compound; symmetry; functional; shear modulus [GPa]
Sr2Zr2Mn3ZnO12; R3; ML-r²SCAN+U; 76